Estimated by a model fitted to DFT

Task: estimate the surrogate HSE06 result for Ga on Be's site next to Y on Be's site in wurtzite BeO in P63mc.
Answer: binding energy (positive if they attract) (Ga_Be(-1) + Y_Be(-1) → Ga_Be–Y_Be(-2)) 1.71 eV

Task: estimate the ML-HSE06 result for the 1NN complex of S at a site normally held by O with substitutional Al on the Zn site in crystalline InGaZnO4, with Ga and Zn ordered in rows.
Answer: binding energy (attraction positive) for Al_Zn(+1) + S_O(0) → Al_Zn–S_O(+1) -0.15 eV

Task: estimate the surrogate HSE06 result for As at a Ge site paired with interstitial K in diamond-cubic Ge in Fd-3m.
Answer: binding energy (Fermi level at the conduction band's bottom) 0.11 eV

Task: estimate the surrogate HSE06 result for a potassium interstitial beside substitutional fluorine on the oxygen sublattice in cubic Sc2O3 in Ia-3.
Answer: binding energy (positive if they attract) (F_O(+1) + K_i(+1) → F_O–K_i(+2)) -0.17 eV

Task: estimate the ML-estimated HSE06 result for a nearest-neighbor pair of an extra, interstitial oxygen atom and yttrium substituting for hafnium in monoclinic HfO2 in P21/c.
Answer: binding energy (positive if they attract) (Y_Hf(-1) + O_i(+1) → Y_Hf–O_i(0)) 0.64 eV

Q: What does surrogate HSE06 give for the B_Mg-O_Mg complex in rock-salt MgO?
A: The binding energy for E_F pinned at mid-gap is 1.57 eV.

Task: estimate the estimated HSE06 result for a complex of silicon at a germanium site and a Ti_Ge substitution in alpha-quartz GeO2 in P3121.
Answer: equilibrium binding energy at mid-gap 0.01 eV

Q: What does surrogate HSE06 give for I on the O site next to a Cr_i interstitial in ZrSiO4 in I41/amd?
A: The binding energy evaluated at mid-gap is -0.04 eV.

Q: What does ML-estimated HSE06 give for Ca on Hf's site next to interstitial Na in HfZrO4 in Pc (an ordered alloy)?
A: The binding energy with pair and constituents neutral is 4.43 eV.

Q: What does estimated HSE06 give for the Te_O substitutional defect and one S atom in place of a host O atom side by side in wurtzite ZnO in P63mc?
A: The binding energy of the +1 complex is 0.4 eV.

Task: estimate the ML-HSE06 result for S on N's site next to a vacancy of Ga in wurtzite GaN.
Answer: binding energy, neutral complex from neutral partners 4.02 eV

Q: What does estimated HSE06 give for substitutional Zn on the Al site in the first coordination shell of Sb on the Al sublattice in wurtzite AlN in P63mc?
A: The pair binding energy at total charge +1 is 1.12 eV.

Q: What does ML-predicted HSE06 give for a Na interstitial beside S substituting for C in 4H-SiC in P63mc?
A: The binding energy (attraction positive) for S_C(+1) + Na_i(+1) → S_C–Na_i(+2) is -0.25 eV.

Q: What does surrogate HSE06 give for an interstitial Be atom directly beside C at a site normally held by O in rutile TiO2?
A: The energy released by the reaction C_O(-2) + Be_i(+2) → C_O–Be_i(0) is 0.77 eV.

Task: estimate the surrogate HSE06 result for a single Sr atom replacing Si next to one H atom in an interstitial position in sinoite (Si2N2O).
Answer: binding energy of the pair in charge state +1 1.65 eV

Q: What does surrogate HSE06 give for the Hf_Ga-P_O complex in β-Ga2O3 in C2/m?
A: The energy gain upon Hf_Ga(+1) + P_O(+3) → Hf_Ga–P_O(+4) is -1.41 eV.